Machine-learning estimates, not calculations

Task: estimate the ML-HSE06 result for the Hf_Al-Li_i complex in α-Al2O3.
Answer: binding energy (positive if they attract) (Fermi level at the conduction band's bottom) 1.65 eV

Task: estimate the surrogate HSE06 result for the W_Hf-K_i pair in polar orthorhombic HfO2.
Answer: binding energy (Fermi level at the conduction band's bottom) 1.03 eV

Task: estimate the ML-predicted HSE06 result for a nearest-neighbor pair of Zr on the Si site and substitutional Te on the N sublattice in β-Si3N4.
Answer: charge-conserving binding energy for Te_N(-1) + Zr_Si(0) → Te_N–Zr_Si(-1) 1.93 eV

Q: What does ML-predicted HSE06 give for an extra, interstitial Cu atom beside Sr at a Zr site in monoclinic ZrO2 [P21/c]?
A: The binding energy (positive if they attract) (Sr_Zr(-1) + Cu_i(+2) → Sr_Zr–Cu_i(+1)) is 0.97 eV.